Estimates, from a fitted model

Columns: ML-estimated indentation hardness [gigapascals]; ML-estimated highest phonon frequency [cm⁻¹]; ML-estimated Young's modulus [GPa]
V₆Sn₄.₇Ge₀.₃ = 4.81, 320, 160
AsHoSe = 3.16, 230, 120
Rb₀.₈₅Cs₀.₁₅I = 0.122, 83, 14
B₂Si = 24.3, 960, 320
Ti₀.₉₄Zr₀.₀₆ = 2.49, 240, 110
HoGeCu4 = 4.00, 260, 130
Zr₅Cu₀.₉₅₃Sn₂.₇₆In₀.₂₄ = 5.2, 260, 160
Ge₀.₄₉Sn₀.₅₁Sb₂Te₄ = 0.68, 170, 48
BaBr₄Sn = 0.472, 170, 24
BMnTi₂ = 14.2, 590, 280
CoFePdPt = 2.20, 240, 200
HfGe₀.₇Si₀.₃O₄ = 14.1, 890, 260
AsSTa = 6.7, 390, 180
Sc₁.₂₆₇Yb₃.₈₀₁Ge₂.₇₅₃Al₀.₁₇₉ = 3.81, 240, 90
AlB₁₁.₇₆Mg₀.₂₄ = 32.4, 1100, 400
CrGaNi₂ = 2.86, 230, 130